These calculated values have been blurred a little, so none is exact

According to approximate DFT-HSE06, a Mg dopant on a Si site complexed with an Al dopant on a Si site in 4H-SiC (space group P6_3mc) has a binding energy (positive if they attract) (Al_Si(-1) + Mg_Si(-2) → Al_Si–Mg_Si(-3)) of -0.88 eV.
At the approximate DFT-r2SCAN level, Ti migration by the interstitial mechanism in La2O3 (space group P-3m1) (hexagonal, charge +2, unpaired electrons: 2) (remark: The lowest form's or the saddle's largest moves, in the smaller cell and then in HSE06, add up to over 0.8 Å, so HSE06's value is less sure) shows a migration barrier (within the (0 0 1) plane) of 1.39 eV.
According to approximate DFT-HSE06, the Na interstitial complexed with substitutional Pt in diamond cubic Si has a binding energy (positive if they attract) (Pt_Si(-1) + Na_i(+1) → Pt_Si–Na_i(0)) of 0.22 eV.
According to approximate DFT-r2SCAN, vacancy-assisted diffusion of substitutional S on O sites in anatase TiO2 (space group I4_1/amd) (+2 charge state) has a migration barrier (in all three dimensions) of 1.76 eV.
According to approximate DFT-HSE06, Cl migration by the vacancy mechanism in CaF2 (space group Fm-3m) (fluorite-type, on F's site, paired with a vacancy of F, charge +1) has a migration barrier (in all three dimensions) of 0.16 eV.
At the approximate DFT-HSE06 level, a La dopant on a Hf site complexed with a La dopant on a Hf site in ordered Hf0.5Zr0.5O2 (space group Pc) (an ordered alloy) (remark: the host may rearrange around La_Hf–La_Hf(0); La_Hf–La_Hf can rearrange into a lower defect) shows a binding energy (positive if they attract) (La_Hf(0) + La_Hf(0) → La_Hf–La_Hf(0)) of 0.51 eV.
At the approximate DFT-HSE06 level, a N dopant on an O site complexed with a Li dopant on a Zn site in Ga1 In1 O4 Zn1 (space group P2/m) (an ordered alloy) (remark: N_O(+4) may not be converged) shows a binding energy (positive if they attract) (Li_Zn(-1) + N_O(+4) → Li_Zn–N_O(+3)) of 0.74 eV.
According to approximate DFT-HSE06, a Ca dopant on a Ga site complexed with a Be dopant on a Ga site in β-Ga2O3 (space group C2/m) (remark: the host may rearrange around Be_Ga–Ca_Ga(+1)) has a transition level above valence band (+1/0) of 0.87 eV.
According to approximate DFT-HSE06, the H interstitial complexed with a Zr dopant on an Y site in bixbyite Y2O3 has a transition level above valence band (0/-1) of 5.39 eV.
According to approximate DFT-HSE06, a Si dopant on an In site complexed with a C dopant on an As site in CuAu-type In0.5Ga0.5As (an ordered alloy) (remark: C_As–Si_In(0) can rearrange into a lower defect) has a binding energy (positive if they attract) (C_As(-1) + Si_In(+1) → C_As–Si_In(0)) of 0.23 eV.
At the approximate DFT-HSE06 level, a N dopant on an O site complexed with a Mg dopant on an Al site in rhombohedral LaAlO3 shows a transition level below conduction band (-1/-2) of 2.63 eV.
According to approximate DFT-HSE06, a B dopant on a Si site complexed with an Al dopant on a Si site in sinoite (Si2N2O) has a transition level above valence band (+1/0) of -0.42 eV.
According to approximate DFT-HSE06, a Mg dopant on a Sc site complexed with an Al dopant on a Sc site in cubic Sc2O3 (space group Ia-3) has a transition level above valence band (0/-1) of 0.74 eV.
At the approximate DFT-HSE06 level, Ni_i diffusion in wurtzite ZnO (space group P6_3mc) (+2 charge state, unpaired electrons: 2) shows a migration barrier (within the (0 0 1) plane) of 1.7 eV.
At the approximate DFT-HSE06 level, S on N's site next to Zn on Al's site in wurtzite AlN (space group P63mc) shows a binding energy (positive if they attract) (Fermi level at the valence band's top) of 0.53 eV.
According to approximate DFT-HSE06, a Si dopant on a Ga site complexed with a C dopant on a Ga site in wurtzite GaN (space group P6_3mc) has a binding energy (positive if they attract) (Fermi level at the conduction band's bottom) of 0.39 eV.